Estimates for ideal, clean interfaces

Within ML-estimated r²SCAN+rVV10, the P2_1/m TaSe3(001)/P4_32_12 ZnP2(001) interface (remark: this method failed a lab check: work of separation) is found to have an ideal work of separation of 0.51 J/m².
Within ML-estimated r²SCAN+rVV10, the P6_3/mmc Sr(10-11)/Pm-3m TiRu(110) interface is found to have an ideal work of separation of 2.1 J/m².
R-3m LiPb(10-11) on Im-3m Nb(100) was studied in ML-estimated r²SCAN+rVV10, where its ideal work of separation equals 2.15 J/m².
the Im-3m W(110)/Pnma YCuS2(001) interface was studied in ML-estimated r²SCAN+rVV10 (remark: this method failed a lab check: work of separation), where its ideal work of separation equals 1.73 J/m².
Within ML-estimated r²SCAN+rVV10, the I4_1/amd ZrSiO4(110)/P4/nmm LaSF(001) interface is found to have an ideal work of separation of 0.47 J/m².
Zr(0001) on TiC(001) (rock salt structure) was studied in ML-estimated r²SCAN+rVV10 (remark: this method has passed no lab check, and failed one on pairs that react), where its ideal work of separation equals 3.63 J/m².
the F-43m ScNiBi(110)/I-42d CdSnAs2(110) interface was studied in ML-estimated r²SCAN+rVV10, where its ideal work of separation equals 1.88 J/m².
Within ML-estimated r²SCAN+rVV10, Pm-3m BaSnO3(110) on F-43m VFeSb(110) is found to have an ideal work of separation of 2.47 J/m².
Within ML-estimated r²SCAN+rVV10, the Fm-3m Cu(100)/Immm LiC(101) interface (remark: this method failed a lab check: work of separation) is found to have an ideal work of separation of 1.07 J/m².
the Fm-3m Ni(100)/I-42m Cu2CdSnTe4(001) interface was studied in ML-estimated r²SCAN+rVV10 (remark: this method failed a lab check: work of separation), where its ideal work of separation equals 2.19 J/m².
Within ML-estimated r²SCAN+rVV10, the P-62m TaN(11-20)/Fd-3m Si(100) interface (remark: this method failed a lab check: work of separation) is found to have an ideal work of separation of 2.27 J/m².
Within ML-estimated r²SCAN+rVV10, the Fm-3m PbTe(110)/Pm-3m RbCaF3(110) interface is found to have an ideal work of separation of 0.64 J/m².
the Fm-3m Ag(110)/R-3m RbTbS2(10-14) interface was studied in ML-estimated r²SCAN+rVV10 (remark: this method failed a lab check: work of separation), where its ideal work of separation equals 0.95 J/m².
NbSi2(0001) covered by Ni(111) was studied in ML-estimated r²SCAN+rVV10 (remark: this method has passed no lab check, and failed one on pairs that react), where its ideal work of separation equals 4.53 J/m².
Within ML-estimated r²SCAN+rVV10, Pnnm FeAs2(001) on I41/amd TiO2(101) is found to have an ideal work of separation of 0.88 J/m².
I41md TaP(101) on P42/mnm CrO2(100) was studied in ML-estimated r²SCAN+rVV10, where its ideal work of separation equals 2.41 J/m².
the P6_3/mmc NiSb(10-11)/Fm-3m KBr(110) interface was studied in ML-estimated r²SCAN+rVV10 (remark: this method failed a lab check: work of separation), where its ideal work of separation equals 0.63 J/m².
the C2/m Pt3Si(10-1)/I-42d AgAlTe2(101) interface was studied in ML-estimated r²SCAN+rVV10 (remark: this method failed a lab check: work of separation), where its ideal work of separation equals 1.39 J/m².
the R-3m RbSmO2(10-11)/Fm-3m ThO2(111) interface was studied in ML-estimated r²SCAN+rVV10, where its ideal work of separation equals 0.34 J/m².
the Pm-3m TbZn(110)/R-3m RbHoO2(0001) interface was studied in ML-estimated r²SCAN+rVV10 (remark: this method failed a lab check: work of separation), where its ideal work of separation equals 0.32 J/m².
Within ML-estimated r²SCAN+rVV10, the P6_3/mmc PdTe(10-10)/P6_3/mmc Hf3Al3C5(0001) interface is found to have an ideal work of separation of 2.14 J/m².
the Pnnm Pd2B(010)/Fm-3m Mg2Si(110) interface was studied in ML-estimated r²SCAN+rVV10 (remark: this method failed a lab check: work of separation), where its ideal work of separation equals 2.67 J/m².
Within ML-estimated r²SCAN+rVV10, P63/mmc Be(0001) on Fddd Ag2SeO4(001) (remark: this method failed a lab check: work of separation) is found to have an ideal work of separation of 4.01 J/m².
Within ML-estimated r²SCAN+rVV10, the P4mm BaTiO3(100)/Fm-3m LiBr(110) interface is found to have an ideal work of separation of 0.43 J/m².
Within ML-estimated r²SCAN+rVV10, the I4_122 CdAs2(100)/I4/mmm Pr2O2Te(101) interface is found to have an ideal work of separation of 0.72 J/m².
the Pnma Sr3SiO(100)/P2_1/m TiS3(001) interface was studied in ML-estimated r²SCAN+rVV10, where its ideal work of separation equals 1.37 J/m².
the R-3m Bi(01-12)/Pnma SrZnO2(101) interface was studied in ML-estimated r²SCAN+rVV10 (remark: this method failed a lab check: work of separation), where its ideal work of separation equals 0.67 J/m².
MgB2(10−11) covered by CuAu(101) was studied in ML-estimated r²SCAN+rVV10 (remark: this method has passed no lab check, and failed one on pairs that react), where its ideal work of separation equals 2.55 J/m².
the C2/c LuNbO4(110)/Fm-3m SrO(100) interface was studied in ML-estimated r²SCAN+rVV10, where its ideal work of separation equals 0.98 J/m².
the Im-3m K(111)/Fm-3m Pd(100) interface was studied in ML-estimated r²SCAN+rVV10, where its ideal work of separation equals 1.54 J/m².
Within ML-estimated r²SCAN+rVV10, the P6_3/mmc Ru(10-10)/P6_3/mmc NiAs(10-11) interface is found to have an ideal work of separation of 3.8 J/m².
Within ML-estimated r²SCAN+rVV10, Pnna BiTaO4(100) on Fd-3m ZnRh2O4(111) is found to have an ideal work of separation of 1.75 J/m².